## amorphous Ta$_{0.69}$Hf$_{0.22}$Al$_{0.09}$O$_{2.3}$
ML-r²SCAN with HSE06's shift results
remark: a learned potential made the glass; this method failed a lab check
estimated Tauc band gap: 4.77 eV

## amorphous Hf$_{0.49}$Zr$_{0.39}$Al$_{0.12}$O$_{1.94}$
ML-r²SCAN with HSE06's shift results
remark: a learned potential made the glass; this method failed a lab check
estimated Tauc band gap: 5.28 eV

## amorphous Zr0.87Li0.13O0.884N0.614
ML-r²SCAN with HSE06's shift results
remark: a learned potential made the glass; this method failed a lab check
estimated Tauc band gap: 3.17 eV

## amorphous Al$_{0.86}$Bi$_{0.14}$O$_{1.5}$
ML-r²SCAN with HSE06's shift results
remark: a learned potential made the glass; this method failed a lab check
estimated Tauc band gap: 4.51 eV